Machine-learning estimates, not calculations

monoclinic HfO2 (space group P21/c), Si in place of one Hf atom beside P on the O site by surrogate HSE06 → fixed-charge binding energy (q = -1) 1.79 eV
monoclinic ZrO2, nearest-neighbor pair of P on the Zr site and Mg at a Zr site by ML-estimated HSE06 (remark: shallow levels aren't counted) → distance of the -1/-3 level below the conduction band 0.75 eV
anatase TiO2, F replacing an O atom next to I substituting for O by ML-predicted HSE06 → stabilization energy of the pair in F_O(+1) + I_O(+1) → F_O–I_O(+2) 0.06 eV
β-Ga2O3, one Ga atom in an interstitial position and Y occupying one Ga site on neighbouring sites by estimated HSE06 → stabilization energy of the pair in Y_Ga(0) + Ga_i(+3) → Y_Ga–Ga_i(+3) 0.31 eV